These calculated values have been blurred a little, so none is exact

compound & symmetry & system & functional & result \\
\hline
zinc-blende GaAs & F-43m & S substituting for As paired with Se in place of one As atom & approximate HSE06 & binding energy (positive if they attract) (S_As(+1) + Se_As(+1) → S_As–Se_As(+2)) -0.26 eV \\
diamond cubic Si & - & In_Si-Pt_Si complex & approximate HSE06 & +1/0 level, VBM-referenced 0.75 eV \\